V(110) on SiO2(110) (rutile type) by ML-r2SCAN+rVV10 with HSE06 band edges => Ec − EF at the interface 3.48 eV
Hf(0001) on TiO2-terminated cubic perovskite-type SrTiO3(001) by ML-r2SCAN+rVV10 with HSE06 band edges => Ec − EF at the interface -0.01 eV
Cr(110) on berlinite-type GaPO4(01−12) by ML-r2SCAN+rVV10 with HSE06 band edges => Ec − EF at the interface 2.49 eV
Rh(001) on ilmenite-type ZnTiO3(10−14) by ML-r2SCAN+rVV10 with HSE06 band edges => Ec − EF at the interface 1.76 eV
Na(110) on Sr-ended SrHfO3(101) (orthorhombic perovskite structure) by ML-r2SCAN+rVV10 with HSE06 band edges => Ec − EF at the interface 1.91 eV
Li(110) on ZrSiO4(100) (zircon structure) by ML-r2SCAN+rVV10 with HSE06 band edges => Ec − EF at the interface 1.06 eV
Ni(111) on orthorhombic perovskite-type LaGaO3(120) by ML-r2SCAN+rVV10 with HSE06 band edges => Ec − EF at the interface 2.49 eV
AgMg(110) on CaZrO3(001) (orthorhombic perovskite structure) by ML-r2SCAN+rVV10 with HSE06 band edges => Ec − EF at the interface 1.31 eV